At the ML-r2SCAN meta-GGA level, tetragonal Hf$_{4}$MnAl$_{2}$Si$_{4}$Pt$_{2}$ (space group P4/mbm, tetragonal) shows a product of electrical resistivity ρ and carrier mean free path λ of 34.1 ×10⁻¹⁶ Ω m².

At the ML-r2SCAN meta-GGA level, Sc2RuRh (space group P4/mmm) shows a fraction of daylight transmitted by a 10-nm-thick film of 38.4 %.

According to ML-r2SCAN meta-GGA, tetragonal HfNi$_{2}$Sn$_{2}$ (space group P4/nmm, tetragonal) has a cohesive energy per atom with spin-orbit coupling (SOC) of 4.46 eV/atom.

According to ML-r2SCAN meta-GGA, trigonal CuCo$_{2}$IrTe$_{6}$ (space group P-31m, trigonal) has an α$_{s}$ (opaque sample) of 46.7 %.